Q: What does ML-r2SCAN meta-GGA give for the (0 1 0) surface plane of Ga5P3Se3 (space group Cm)?
A: The surface energy is 0.65 J/m².

Q: What does ML-r2SCAN+rVV10 give for the (1 1 0) surface plane of Cs2NbIn2AgS7 (space group P21/c)?
A: The ionization potential is 4.64 eV.